Machine-learning estimates, not calculations

Compound, Case, Method, Remark, Location of ε(+1/0) above the valence band edge [eV]
polar orthorhombic HfO2, Lu_Hf-Fe_i pair, ML-HSE06, shallow levels aren't counted, 2.84